ML-DFT-r2SCAN gives monoclinic Ba3GaN4Ti (#15) a direction-averaged phonon thermal conductivity of the isotopically pure crystal at 300 K from the Boltzmann transport equation with r2SCAN of 2.03 W/m-K.

ML-DFT-r2SCAN gives orthorhombic Ge2N8Si3Sr2 (#38) (at a temperature of 300 K) a lattice contribution to thermal conductivity in the isotopically pure limit of 6.0 W/m-K.

ML-r2SCAN+U gives triclinic FeLaO6TiY (#2) (at a temperature of 300 K) a lattice contribution to thermal conductivity in the isotopically pure limit of 3.4 W/m-K.

ML-DFT-r2SCAN gives triclinic Al8In3P12Sb (#1) (at a temperature of 300 K) a lattice contribution to thermal conductivity in the isotopically pure limit of 11.1 W/m-K.

ML-r2SCAN+rVV10 gives monoclinic Br6InK2Rb3 (#12) (at a temperature of 300 K) a lattice contribution to thermal conductivity in the isotopically pure limit of 0.52 W/m-K.

ML-r2SCAN+rVV10 predicts that Y6MgSn2S14 (P3) (at 300 K) has a lattice contribution to thermal conductivity in the isotopically pure limit of 1.20 W/m-K.

ML-r2SCAN+rVV10 gives orthorhombic MoO3 (#62) (temperature: 300) a direction-averaged phonon thermal conductivity of the isotopically pure crystal at 300 K from the Boltzmann transport equation with r2SCAN of 8.5 W/m-K.

ML-DFT-r2SCAN gives tetragonal BaMg2N2 (#141) (temperature: 300) a direction-averaged phonon thermal conductivity of the isotopically pure crystal at 300 K from the Boltzmann transport equation with r2SCAN of 5.7 W/m-K.

ML-DFT-r2SCAN gives monoclinic BaO3Sn2 (#5) a direction-averaged phonon thermal conductivity of the isotopically pure crystal at 300 K from the Boltzmann transport equation with r2SCAN of 1.33 W/m-K.

ML-r2SCAN+rVV10 predicts that triclinic AuLa3S6 (#2) (at a temperature of 300 K) has a lattice contribution to thermal conductivity in the isotopically pure limit of 2.99 W/m-K.

ML-DFT-r2SCAN gives LaP7O19 (P1) (temperature: 300) a direction-averaged phonon thermal conductivity of the isotopically pure crystal at 300 K from the Boltzmann transport equation with r2SCAN of 1.58 W/m-K.

ML-DFT-r2SCAN predicts that tetragonal MoO6ZnZr (#102) (temperature: 300) has a direction-averaged phonon thermal conductivity of the isotopically pure crystal at 300 K from the Boltzmann transport equation with r2SCAN of 2.29 W/m-K.

ML-DFT-r2SCAN predicts that tetragonal BeSe2Zn (#122) has a direction-averaged phonon thermal conductivity of the isotopically pure crystal at 300 K from the Boltzmann transport equation with r2SCAN of 19.3 W/m-K.

ML-r2SCAN+rVV10 gives monoclinic GePbSn2Te4 (#8) a direction-averaged phonon thermal conductivity of the isotopically pure crystal at 300 K from the Boltzmann transport equation with r2SCAN of 0.95 W/m-K.

ML-DFT-r2SCAN predicts that orthorhombic H2MgN4Th2 (#58) (at a temperature of 300 K) has a lattice contribution to thermal conductivity in the isotopically pure limit of 6.3 W/m-K.

ML-r2SCAN+rVV10 predicts that triclinic F8IrPt2 (#2) (at a temperature of 300 K) has a lattice contribution to thermal conductivity in the isotopically pure limit of 5.4 W/m-K.